These calculated values have been blurred a little, so none is exact

Formula  Space group  Case  Functional  Remark  Result
4H-SiC  P63mc  Sc on Si's site next to a vacancy of Si  approximate HSE  Sc_Si–v_Si(0) can rearrange into a lower defect; the host may rearrange around Sc_Si–v_Si(0); Sc_Si–v_Si(-1) can rearrange into a lower defect; Sc_Si–v_Si can rearrange into a lower defect  E(0/-) - E_VBM 1.08 eV
cubic yttrium oxide  #206  silicon replacing yttrium complexed with silicon replacing yttrium  approximate HSE  the host may rearrange around Si_Y–Si_Y(+4)  E(4+/3+) - E_VBM 0.2 eV
sinoite (disilicon dinitride oxide)  -  nitrogen-site vacancy  approximate HSE  v_N(0) can rearrange into a lower defect; v_N can rearrange into a lower defect  E(0/-) - E_VBM 2.96 eV
α-alumina  #167  aluminum-site vacancy  approximate HSE  v_Al can rearrange into a lower defect  E(2-/3-) - E_VBM 2.2 eV